Approximate values from a learned model (not calculations)

| Compound | Space group | Case | Method | Remark | Result |
|---|---|---|---|---|---|
| a-(SrO)0.53(TiO2)0.47 | - | - | ML-r2SCAN | a learned potential made the glass | low-frequency dielectric constant 16 |
| orthorhombic Al2Mo3O12 | - | Mo-site Ta | ML-DD-RSH-CAM | further charges may be stable | (0/-1) CTL above the VBM 3.3 eV |
| InAs/InxGa1−xAs (x = 0.125) heterojunction (substrate: In0.5Al0.5As0.375P0.625(001)) | - | - | ML-HSE06+SOC | this method failed a lab check | valence band lineup (InAs measured from In0.125Ga0.875As) 0.2 eV |
| PtTa on amorphous Al2O3 with 4.5 O/nm² between them | - | - | ML-r2SCAN | a learned potential made the glass | unrelaxed work of separation 2.7 J/m^2 |
| Cs1 F6 Rb1 Ti1 | P312 | - | ML-r2SCAN | - | average electron effective mass 43 m_0 |
| amorphous As44S46Te10 | - | - | ML-r2SCAN+rVV10 | a learned potential made the glass | ρ 3.7 g/cm^3 |
| ZnCo2O4 | P2/m | - | ML-r2SCAN, quasi-harmonic to first order | - | mean linear thermal expansion coefficient at 300 K from r2SCAN 10 ×10⁻⁶ K⁻¹ |
| Mg1 O4 V2 | I4_1/a | - | ML-r2SCAN+U | - | direction-averaged coefficient of linear thermal expansion (CLTE) at 300 K 5 ×10⁻⁶ K⁻¹ |
| Au84Nb8B8 amorphous alloy (at.%) | - | - | ML-r2SCAN | a learned potential made the glass | ρ 14.1 g/cm^3 |
| In1 Rh2 Si1 | Pnma | - | ML-r2SCAN | - | estimated VBM–CBM gap 0.0 eV |
| Co2 Mg3 O14 Si4 | C2/c | - | ML-r2SCAN+U | - | hole effective mass mp* 9 m_0 |
| Ba2 Er2 In1 Lu1 O8 | P-1 | - | ML-HSE06 | 4f levels left out | estimated VBM–CBM gap 5.0 eV |
| (112) Bi9 La2 Sr1 surface | P4/mmm | - | ML-r2SCAN+rVV10 | - | work function φ 3.9 eV |
| NbRh3/Si(111) Schottky junction, with Pd segregated at the interface | - | - | ML-r2SCAN | - | interfacial energy γ -1.0 J/m^2 |
| Mo1 S16 Si4 W3 | P-1 | - | ML-r2SCAN | - | incompressibility 26 GPa |
| C16H12F3SbO4 | Cm | - | ML-HSE06 | - | estimated VBM–CBM gap 4.2 eV |